Output of a DFT surrogate for possibly hypothetical materials

compound  symmetry  method  free-carrier plasma frequency [eV]
MnFe2PtN  P4/mmm  ML-DFT (r2SCAN)  3.5
rhombohedral Ba2Mg16Ga  R3m  ML-DFT (r2SCAN)  2.9
cubic LiCa6Cu22  Fm-3m  ML-DFT (r2SCAN)  4.4
hexagonal Y3Sc5Al4Sn2  P-6m2  ML-DFT (r2SCAN)  1.9